Every entry in this file is a machine-learned estimate of what the listed functional would return, not a calculated or measured result. Some random noise has been added.

According to surrogate HSE06, the pair binding strength (energy by which the neutral pair lies below its separate neutral constituents) for a defect pair in fluorite CaF2 with the Ti_i defect next to an interstitial Cr atom equals 0.0 eV.
Entry for the Co(0001)/Al-ended 211 MAX-type Ti2AlC(0001) interface with 1/4 ML of Al (remark: this method has passed no lab check, and failed one on pairs that react): surrogate r2SCAN+rVV10 relaxed interfacial work of separation = about 3.1 J/m².
The short answer is that the surrogate HSE06 pairing energy (isolated neutral defects minus neutral pair, positive if bound) for the nearest-neighbour configuration of an interstitial Co atom and a single Fe atom replacing Si in SiGe, ordered as zinc blende (the real alloy is random) is 1.5 eV.
Within surrogate HSE06, the complex binding energy (sum of the two neutral formation energies minus that of the neutral pair) for the C interstitial directly beside Se at a site normally held by O in In2O3 comes to -0.3 eV.
The separation energy per unit area (after relaxation, impurity kept on the side that minimizes the energy) that surrogate r2SCAN+rVV10 assigns to an overlayer of Pb(111) on Nb-ended NbB2(0001) (aluminium diboride structure) with 1.2e15 atoms/cm² of C at the buried interface (remark: this method has passed no lab check, and failed one on pairs that react) is 1.5 J/m2.
Density functional theory with surrogate r2SCAN puts the segregation energy (energy change on moving the dopant from inside the semiconductor to its most stable interface site) for the Na_i defect in the interfacial region of V3Ge/Ge(110) (remark: an idealized interface) at -1.9 eV.
